To the reader: each result here is what a machine-learned model estimates the named functional would give, not a calculation or measurement. Some random noise has been added.

Q: What is the ML-estimated HSE06 defect-pair binding energy (all species neutral, positive for attraction) for N at a site normally held by Si next to an interstitial Pt atom in SiGe, ordered as zinc blende (the real alloy is random)? A: 1.5 eV.
Property: complex binding energy (sum of the two neutral formation energies minus that of the neutral pair); system: a defect pair in AlAs (F-43m) with substitutional S on the As site next to one Li atom in place of a host Al atom; ML-estimated HSE06 value: 2.63 eV.
What does ML-estimated r2SCAN give for the segregation energy (energy change on moving the dopant from inside the semiconductor to its most stable interface site) of the Cl_i defect at an interface site in the Mg (hcp)/Si(110) stack (remark: an idealized interface)? about -5.0 eV.
The ML-estimated HSE06 prediction for the complex binding energy (sum of the two neutral formation energies minus that of the neutral pair) of B at a site normally held by Hf and substitutional C on the O site side by side in HfSiO4 is 2.55 eV.
The entry for a single O interstitial at the Mg/Si(001) interface (remark: an idealized interface) records the ML-estimated r2SCAN segregation energy (negative when the best interface site is more stable than a site inside the semiconductor) as -1.4 eV.
ML-estimated r2SCAN puts the relaxed adhesion energy (work per area to split the interface, minimized over which surface keeps the impurity) for Au(111)/C40-type VSi2(0001) with H at a coverage of 0.14 ML between film and substrate (remark: not checked against measurements) at 1.93 J/m2.
For reference, the ML-estimated r2SCAN+rVV10 relaxed separation work for an overlayer of Mo(110) on rutile-type SiO2(100) with 3.0e14 N atoms per square centimetre at the buried interface (remark: this method failed a lab check: a work of adhesion's change between two substrates) is 1.2 J/m2.
This section concerns Fe(110) in contact with Zr-ended ZrB2(0001) (aluminium diboride structure) across an interface containing 11.5 atoms/nm² of S (remark: this method has passed no lab check, and failed one on pairs that react), whose relaxed work of adhesion in ML-estimated r2SCAN+rVV10 is 2.9 J/m2.
With the ML-estimated HSE06 functional, the complex binding energy (sum of the two neutral formation energies minus that of the neutral pair) for In on the Si sublattice adjacent to substitutional Ba on the Si site in SiGe, ordered as zinc blende (the real alloy is random) works out to about 0.4 eV.
For crystalline InGaZnO4, with Ga and Zn ordered in rows containing interstitial Al and a single In vacancy as nearest neighbours, the ML-estimated HSE06 pair binding strength (energy by which the neutral pair lies below its separate neutral constituents) is about 8.6 eV.
With ML-estimated HSE06, the defect-defect binding energy for the nearest-neighbour configuration of N at a site normally held by As and H at a site normally held by As in GaAs (F-43m) (remark: all defects neutral) is about 0.54 eV.
